Estimates, from a fitted model

For each compound: ML-estimated band gap [eV]; ML-estimated average volume per atom [Å³]; ML-estimated Debye temperature [kelvins]; ML-estimated coefficient of thermal conductivity [W/m·K]; ML-estimated ΔH_f [eV/atom]
NaNb2PSb10: 0.43, 26, 242, 4.38, -0.22
MgAl<sub>2</sub>Se<sub>4</sub>: 3.5, 24, 265, 2.54, -1.2
LaAl<sub>2.8</sub>Yb<sub>0.2</sub>B<sub>4</sub>O<sub>12</sub>: 5.2, 9.4, 649, 6.2, -3.2
SmAgTeS: 1.6, 26, 202, 0.79, -1.3
Na<sub>2</sub>MnI<sub>4</sub>O<sub>12</sub>: 3.2, 15.2, 249, 1.04, -0.9
Cd<sub>3</sub>W<sub>2</sub>BaSe<sub>10</sub>: 1.6, 27, 166, 0.60, -0.70
NaAgS [P4/nmm, #129]: 1.7, 20, 259, 0.97, -0.69
In₂ScTaSeO₆: 2.3, 14.1, 363, 2.17, -2.5
Ag<sub>3</sub>SBr<sub>0.6</sub>I<sub>0.4</sub>: 1.0, 23, 141, 0.247, -0.23
SrS<sub>0.6</sub>O<sub>0.4</sub>: 4.0, 23, 321, 4.23, -2.7
RbFeAs<sub>2</sub>O<sub>7</sub>: 2.4, 14.6, 366, 2.95, -1.7
Sr<sub>0.95</sub>La<sub>0.05</sub>Pd<sub>3</sub>O<sub>6</sub>: 0.44, 12.0, 389, 4.16, -1.1
Zn<sub>2.4</sub>Cd<sub>0.6</sub>Sb<sub>2</sub>: 0.36, 24, 197, 1.57, -0.10
ordered Ca<sub>2</sub>ZnSb<sub>0.5</sub>P<sub>1.5</sub>: 1.2, 24, 342, 1.80, -1.0
Sr<sub>0.9</sub>Ba<sub>0.1</sub>Cu<sub>2</sub>O<sub>2</sub>: 3.2, 15.1, 285, 1.31, -1.6
Al<sub>4</sub>C: 0.9, 14.5, 629, 21.5, -0.09
Sm<sub>2</sub>SrO<sub>4</sub>: 5.0, 15.6, 385, 2.03, -3.6
EuCu3Sc4O12: 1.7, 10.8, 525, 4.60, -2.7
Al<sub>0.6</sub>In<sub>0.4</sub>AgTe<sub>2</sub>: 1.6, 31, 173, 0.86, -0.38
AlS<sub>0.38</sub>Te<sub>0.62</sub>: 2.0, 25, 240, 4.96, -0.70
KInSnO<sub>4</sub>: 3.4, 14.5, 381, 4.45, -2.0
ordered Sn<sub>0.5</sub>Ge<sub>0.5</sub>HgP<sub>2</sub>: 0.8, 23, 266, 2.87, -0.06
Nd<sub>3</sub>Bi<sub>5</sub>O<sub>12</sub>: 2.9, 16.6, 279, 1.32, -2.2
Mg<sub>0.54</sub>Ni<sub>0.46</sub>GeN<sub>2</sub>: 2.7, 11.4, 591, 12.2, -0.47